We used a machine-learned model to estimate what the named method would give for every value below; these are not calculations or measurements. Some random noise has been added.

For a single C atom replacing Si located at the Si(111)/LaSe boundary (remark: an idealized interface), ML-r2SCAN gives the segregation energy (dopant energy at the best interface site minus that inside the semiconductor) as -0.8 eV.
We report the ML-r2SCAN bulk-to-interface segregation energy for a single Mn interstitial at the interface of Ge(110) with an overlayer of Ni<sub>2</sub>Ge (remark: an idealized interface) as -3.06 eV.
ML-r2SCAN interfacial segregation energy for an interface between V<sub>3</sub>Si and SiGe(110) containing one Ti atom in an interstitial position (remark: an idealized interface): -2.18 eV.
The ML-r2SCAN result for the segregation energy per atom (most stable interface position minus a position inside the semiconductor) of Cr (bcc) on Si(111) with the Nb_i defect at the interface (remark: an idealized interface) is -2.8 eV.
ML-r2SCAN | the Mg_Si substitutional defect at the interface that Si(110) forms with CoSi (FeSi type) (remark: an idealized interface) | best-site segregation energy | -2.9 eV
The entry for the Ni interstitial at the junction of Ti<sub>2</sub>AlN and Si(001) (remark: an idealized interface) records the ML-r2SCAN best-site segregation energy (interface minus semiconductor interior) as about -1.3 eV.
Within the ML-r2SCAN approximation, the solute segregation energy (energy with the dopant at its preferred interface site less that with it in the semiconductor) for an interstitial vanadium atom at the junction of Hf<sub>3</sub>Si<sub>2</sub> and Si(111) (remark: an idealized interface) takes the value -2.3 eV.
System: a substitutional Bi atom sitting between the Ta<sub>2</sub>Ni (relaxed from COD 1524530) film and the Si(001) surface (remark: an idealized interface); functional: ML-r2SCAN; segregation energy (final minus initial energy as the dopant leaves the semiconductor interior for the best interface site): -0.6 eV.
Next is the S-on-Ge substitution at the plane of contact between AuCu and Ge(110) (remark: an idealized interface), where ML-r2SCAN puts the dopant segregation energy at -2.4 eV.
ML-r2SCAN puts the segregation energy (minimum dopant energy over interface sites minus its energy within the semiconductor) for an interstitial H atom at the interface that SiGe(001) forms with TiSi (remark: an idealized interface) at -1.1 eV.
The segregation energy (negative when the best interface site is more stable than a site inside the semiconductor) for Sb substituting for Ge located at the Ge(110)/YIn boundary (remark: an idealized interface), according to ML-r2SCAN, is -1.2 eV.
For a system consisting of Be on the Ge sublattice at the interface of CuAl<sub>2</sub> on Ge(110) (remark: an idealized interface), the ML-r2SCAN dopant segregation energy is -0.32 eV.
